| compound | theory | remark | ideal work of separation [J m⁻²] |
|---|---|---|---|
| rhodium(001) on ζ-Fe2N-structured dimolybdenum carbide (110) | ML-r2SCAN+rVV10 | this method failed a lab check | 4.96 |
| osmium(0001) on molybdenum disilicide-structured tungsten disilicide (110) | ML-r2SCAN+rVV10 | this method failed a lab check | 5.27 |
| cerium(001) on Li-terminated γ-LiAlO2-structured lithium aluminate (101) | ML-r2SCAN+rVV10 | this method failed a lab check | 1.09 |
| rhodium(111) on alumina(100) (β-gallia type) | ML-r2SCAN+rVV10 | this method failed a lab check | 0.78 |
| copper(111) on silica(100) (rutile type) | ML-r2SCAN+rVV10 | this method failed a lab check | 0.37 |
| nickel monoaluminide (110) on B-terminated aluminium diboride-structured zirconium diboride (0001) | ML-r2SCAN+rVV10 | this method failed a lab check | 4.21 |
| thallium(0001) on aluminium diboride-structured yttrium diboride (101̄1) | ML-r2SCAN+rVV10 | this method failed a lab check | 1.39 |
| palladium(111) on titanium disilicide (001) (C49 type) | ML-r2SCAN+rVV10 | this method failed a lab check | 4.55 |